# Learned estimates of DFT results for known or invented materials

Calculations on a-As14Ge10Sb33Te43 with an ML model of a learned potential yield a density ρ of 5.79 g/cm^3.
With an ML model of a learned potential, we obtain for amorphous Si67Al33 oxynitride with 36% N a density ρ of 2.72 g/cm^3.
With an ML model of a learned potential, we obtain for amorphous Si80Sc20 oxynitride with 36% N a density ρ of 2.81 g/cm^3.
With an ML model of a learned potential, we obtain for a-As35Se25Si9Te31 a density ρ of 4.54 g/cm^3.
With an ML model of a learned potential, we obtain for a-As33Ge6O21Sb19Te21 a density ρ of 5.05 g/cm^3.
Calculations on a-As14Ga15S71 with an ML model of a learned potential yield a density ρ of 2.77 g/cm^3.
With an ML model of a learned potential, we obtain for amorphous As22Sb11S67 a density ρ of 3.13 g/cm^3.
With an ML model of a learned potential, we obtain for amorphous Al56S44 oxynitride with 24% N a density ρ of 3.04 g/cm^3.